A fitted model's guesses (not calculations).

| crystal | space group | theory | VB1–VB2 splitting in the spin channel of the VBM [eV] |
|---|---|---|---|
| CuAs3PbC4O6F23 | Pbcm | ML-DFT (r2SCAN) | 0.05 |
| Fe4 Mo5 Na1 S20 | P1, no. 1 | ML-r²SCAN+U | 0.10 |
| K3 Np2 Pu1 Te6 | P-1, no. 2 | ML-r²SCAN+rVV10 | 0.08 |
| Fe2 Fr3 O6 Rb3 | P63/mmc, no. 194 | ML-r²SCAN+U | 0.00 |
| K1 Mn1 Mo2 O8 | C2/m, no. 12 | ML-r²SCAN+U | 0.93 |
| CsK3Fe4I12 | I-42d | ML-r²SCAN+U+rVV10 | 0.01 |
| Li4MnHfO6 | C2 | ML-r²SCAN+U | 0.04 |
| As2 Fe1 Li1 S7 | C2, no. 5 | ML-r²SCAN+U | 0.09 |
| As1 Cu4 Li8 S18 Ta2 V3 | C2/c, no. 15 | ML-r²SCAN+U | 0.01 |
| Mo4 S8 Tl1 | F-43m, no. 216 | ML-DFT (r2SCAN) | 0.05 |
| EuC2O2Br2 | R3c | ML-DFT (r2SCAN) | 0.00 |
| MgNiH28N24 | P-1 | ML-r²SCAN+rVV10 | 0.22 |
| Mn3 O16 Sn3 Te2 | Cm, no. 8 | ML-r²SCAN+U | 0.48 |
| C14H6Cl2CuLa2O8 | P-1, no. 2 | ML-r²SCAN+rVV10 | 0.17 |
| Li4AgCrCl8 | Cmmm | ML-r²SCAN+U+rVV10 | 0.06 |
| Na2PdFeF6 | P-1 | ML-DFT (r2SCAN) | 0.53 |
| Br6 Ca2 Pu1 | C2/m, no. 12 | ML-r²SCAN+rVV10 | 0.07 |
| Ba1 Cu1 I7 W1 | P21/c, no. 14 | ML-r²SCAN+U | 0.01 |
| Co1 O24 P6 Sb2 V3 | P1, no. 1 | ML-r²SCAN+U | 0.07 |
| Fe1 Mn3 O12 Sn4 | Im-3, no. 204 | ML-r²SCAN+U | 0.01 |
| Al1 Cr3 Fe1 Ni1 O8 | P1, no. 1 | ML-r²SCAN+U | 0.72 |
| Cu1 F5 K1 Pd1 | Pnma, no. 62 | ML-DFT (r2SCAN) | 0.01 |
| Cu1 Na1 O6 Po1 | P312, no. 149 | ML-DFT (r2SCAN) | 0.03 |
| Fe2 O5 Pb2 | Pbam, no. 55 | ML-r²SCAN+U | 0.00 |